Surrogate-model predictions

When a Hf atom occupying a Si site next to an extra, interstitial O atom in 4H-SiC is calculated with ML-HSE06, the stabilization energy of the pair in Hf_Si(0) + O_i(+1) → Hf_Si–O_i(+1) is 0.8 eV.
We ran ML-predicted HSE06 on an extra K atom between lattice sites as a nearest neighbour of an interstitial Cu atom in monoclinic HfO2 and found that its fixed-charge binding energy (q = +2) is -0.02 eV.
We ran estimated HSE06 on Pd substituting for Si next to interstitial Na in diamond cubic Si and found that its binding energy of the pair in charge state -1 is 0.78 eV.
When N on S's site next to a vacancy of S in 2H-MoS2 is calculated with ML-estimated HSE06, the pair binding energy (N_S(0) + v_S(0) + h⁺ → N_S–v_S(+1)) is 0.76 eV.
When Si on O's site next to Ti on Al's site in theta-Al2O3 (C2/m) is calculated with ML-predicted HSE06, the binding energy of the complex formed via Si_O(+2) + Ti_Al(+1) → Si_O–Ti_Al(+3) is -0.23 eV.
We ran estimated HSE06 on Na on the Si site beside Al on the Si site in alpha-quartz SiO2 (P3221) and found that its binding energy (positive if they attract) (Al_Si(-1) + Na_Si(0) → Al_Si–Na_Si(-1)) is 1.19 eV.
We ran ML-HSE06 on Ga replacing a Si atom paired with a S atom occupying a Ge site in SiGe, ordered as zinc blende (the real alloy is random) and found that its binding energy of the complex formed via Ga_Si(-1) + S_Ge(0) → Ga_Si–S_Ge(-1) is 0.6 eV.
We ran ML-predicted HSE06 on In on Zr's site next to Ta on Zr's site in monoclinic ZrO2 and found that its E_B (neutral) is 4.26 eV.